cubic ScNiPtAl in F-43m, No. 216 | ML-r²SCAN | imaginary part of the interband dielectric function at 1.5 eV 13.7
monoclinic BaCa5Au4 in C2/m, No. 12 | ML-r²SCAN | imaginary part of the interband dielectric function at 1.5 eV 15.6
hexagonal Sr5In5Sn in P-6m2, No. 187 | ML-r²SCAN | imaginary part of the interband dielectric function at 1.5 eV 29.4
hexagonal ScCo3B4 in P63/m, No. 176 | ML-r²SCAN | imaginary part of the interband dielectric function at 1.5 eV 32.5
orthorhombic Zr2Rh8P in Immm, No. 71 | ML-r²SCAN | imaginary part of the interband dielectric function at 1.5 eV 33.4
orthorhombic ScSnP in Cmcm, No. 63 | ML-r²SCAN | imaginary part of the interband dielectric function at 1.5 eV 20.9
Sr8Zn3Co4Sn12PdPt12 in Pm | ML-r²SCAN | imaginary part of the interband dielectric function at 1.5 eV 22.9
orthorhombic FrRu2P2 in Cmmm, No. 65 | ML-r²SCAN | imaginary part of the interband dielectric function at 1.5 eV 7.8
rhombohedral Mg4RuHf3N8 in R-3m, No. 166 | ML-r²SCAN | imaginary part of the interband dielectric function at 1.5 eV 1.05
W7Ru5 in Cmmm | ML-r²SCAN | imaginary part of the interband dielectric function at 1.5 eV 39.8
La3GaO2 in Immm | ML-r2SCAN+rVV10 | imaginary part of the interband dielectric function at 1.5 eV 16.8
orthorhombic NaAu2Tl in Pmma, No. 51 | ML-r²SCAN | imaginary part of the interband dielectric function at 1.5 eV 23.7
hexagonal Ta3Ti4Zn15Pt4Rh12 in P-62m, No. 189 | ML-r²SCAN | imaginary part of the interband dielectric function at 1.5 eV 30.6
cubic S6Sn2N in Fm-3m, No. 225 | ML-r²SCAN | imaginary part of the interband dielectric function at 1.5 eV 1.03
tetragonal CaLaSc2Ga2Ni2 in I4/m, No. 87 | ML-r²SCAN | imaginary part of the interband dielectric function at 1.5 eV 21.6
Zn4WRh3 in P4/mmm | ML-r²SCAN | imaginary part of the interband dielectric function at 1.5 eV 27.6
CaLa2Cu2Pd2Si4 in Immm | ML-r²SCAN | imaginary part of the interband dielectric function at 1.5 eV 15.4
trigonal Sr3Si4Sn2Nb2 in P-3m1, No. 164 | ML-r²SCAN | imaginary part of the interband dielectric function at 1.5 eV 16.1
orthorhombic In21Ga2Si4Ag3 in Fmmm, No. 69 | ML-r²SCAN | imaginary part of the interband dielectric function at 1.5 eV 41.8
Ga3Nb4W in P4/mmm | ML-r²SCAN | imaginary part of the interband dielectric function at 1.5 eV 32.0
cubic GaSm3Pt in Pm-3m, No. 221 | ML-r²SCAN | imaginary part of the interband dielectric function at 1.5 eV 27.7
Sc6Pd5In in Cmmm | ML-r²SCAN | imaginary part of the interband dielectric function at 1.5 eV 7.7
trigonal Pr3Be4P6 in P-3m1, No. 164 | ML-r²SCAN | imaginary part of the interband dielectric function at 1.5 eV 6.4
tetragonal SrCuTe2 in P4/nmm, No. 129 | ML-r²SCAN | imaginary part of the interband dielectric function at 1.5 eV 1.35
orthorhombic SiGa2 in Cmcm, No. 63 | ML-r²SCAN | imaginary part of the interband dielectric function at 1.5 eV 37.3
monoclinic Sr3Pd2Ga9 in C2/m, No. 12 | ML-r²SCAN | imaginary part of the interband dielectric function at 1.5 eV 31.8
tetragonal TaCuZn2 in P4/mmm, No. 123 | ML-r²SCAN | imaginary part of the interband dielectric function at 1.5 eV 16.5
orthorhombic Lu2Pd3Mg6 in Cmmm, No. 65 | ML-r²SCAN | imaginary part of the interband dielectric function at 1.5 eV 19.1
orthorhombic SrReTe3 in Cmcm, No. 63 | ML-r²SCAN | imaginary part of the interband dielectric function at 1.5 eV 8.0
tetragonal AlIr5P in P4/mmm, No. 123 | ML-r²SCAN | imaginary part of the interband dielectric function at 1.5 eV 25.8
cubic YCuAgIn in F-43m, No. 216 | ML-r²SCAN | imaginary part of the interband dielectric function at 1.5 eV 24.5
hexagonal HfNi6Ge4 in P-6m2, No. 187 | ML-r²SCAN | imaginary part of the interband dielectric function at 1.5 eV 22.5